Compound; Space group; Method; Remark; Result
InSbSe4; P2/m; ML-r²SCAN; -; compression modulus 27.2 GPa
NbTaSe (001) surface; P4/nmm; ML-r²SCAN; -; surface energy γ 0.16 J/m^2
BaMg2F6; C2/c; ML-HSE06; -; electronic contribution to the dielectric constant 2.06
AlRe3O12; R3c; ML-r²SCANh; without LO-TO splitting; highest Γ-point phonon frequency 1097 cm⁻¹